Neural-network predictions for materials that may not exist.

| compound | symmetry | theory | work function Φ [eV] |
|---|---|---|---|
| (10-2) Sc6Ag2O surface | P21/c | ML-r2SCAN+rVV10 | 3.62 |
| (103) CaMn2Sn2 surface | I4/mmm | ML-r2SCAN+rVV10 | 3.97 |